Machine-learning estimates, not calculations

P-3m1 MgO2H2(0001) on Fm-3m NaCl(100); surrogate r2SCAN+rVV10; interface separation energy 0.28 J/m²
I-4 ZnGa2Se4(001) on I-42d CaGeN2(001); surrogate r2SCAN+rVV10; interface separation energy 1.66 J/m²
P63/mmc Zn(0001) on P-3m1 La2O2Se(01-11); surrogate r2SCAN+rVV10 (remark: this method failed a lab check: work of separation); interface separation energy 0.64 J/m²
SrSnO3(010) (Pnma) on top of ZnGa2O4(100) (Fd-3m); surrogate r2SCAN+rVV10; interface separation energy 2.23 J/m²